Surrogate-model predictions

formula	method	ideal work of separation (W_sep) [J m-2]
R32 Ni3Se2(10-11) on Fd-3m YRh2(100)	surrogate r2SCAN+rVV10	2.09